Surrogate-model predictions

When orthorhombic hafnium disilicide (021)/CsCl-type HoHg (110) is calculated with ML-predicted r2SCAN+rVV10, the work of interfacial separation is 2.39 J/m².
When Pm-3m SrTl(111) on P-6m2 MoP(10-11) is calculated with ML-predicted r2SCAN+rVV10, the work of interfacial separation is 2.04 J/m².
When tetragonal zirconium trialuminide (001)/trirutile magnesium antimonate (001) is calculated with ML-predicted r2SCAN+rVV10 (remark: this method failed a lab check: work of separation), the work of interfacial separation is 4.45 J/m².
We ran ML-predicted r2SCAN+rVV10 on hexagonal tantalum disulfide (0001)/hexagonal scandium diboride (10$\bar{1}$1) and found that its work of interfacial separation is 2.03 J/m².
We ran ML-predicted r2SCAN+rVV10 on B2 HoRh (100)/hexagonal Ta$_{5}$N$_{6}$ (10$\bar{1}$0) and found that its work of interfacial separation is 4.2 J/m².
When P4/mmm TaRu(110) on F-43m GaAs(110) is calculated with ML-predicted r2SCAN+rVV10 (remark: this method failed a lab check: work of separation), the work of interfacial separation is 2.6 J/m².
When bcc chromium (110)/hexagonal dysprosium (10$\bar{1}$0) is calculated with ML-predicted r2SCAN+rVV10, the work of interfacial separation is 2.86 J/m².
We ran ML-predicted r2SCAN+rVV10 on Pm-3m FeRh(110) on Im-3m W(110) and found that its work of interfacial separation is 4.76 J/m².